Estimates, from a fitted model

For each compound: ML-estimated bandgap [eV]; ML-estimated Debye temperature θ_D [K]; ML-estimated volume per atom V₀ [Å³]
Ba3F3BiTe3: 1.13, 200, 28.5
Nb2CuPO10: 2.37, 420, 13.85
HfSmO3: 4.37, 430, 13.43
La1.8Eu0.2O3: 4.12, 360, 17.33
SrK2GeSe4 (I222): 2.77, 190, 29.5
MgNi2Se3: 0.56, 260, 17.66
KBi5S8: 1.03, 190, 26.2
Rb2BaGe2S6: 3.16, 190, 28.5